Machine-learning estimates, not calculations

estimated HSE06 run on α-SnO (P4/nmm), substitutional Be on the Sn sublattice paired with Hf in place of one Sn atom (remark: shallow levels aren't counted) finished: transition level above valence band (0/-1) = 0.52 eV
ML-HSE06 run on bixbyite Sc2O3, Sc-site La with an adjacent Sc vacancy, q = -3 finished: kinetic barrier to long-range diffusion = 2.79 eV
estimated HSE06 run on zinc-blende AlAs, F on As's site next to Sn on Al's site finished: binding energy of the neutral pair = 1.5 eV
ML-predicted HSE06 run on In0.5Ga0.5As, with In and Ga in alternate (001) planes (the real alloy is mostly random), Ti on the Ga sublattice paired with substitutional O on the As site at nearest-neighbour distance finished: pair binding energy (O_As(+1) + Ti_Ga(+1) + 2 e⁻ → O_As–Ti_Ga(0)) = 0.29 eV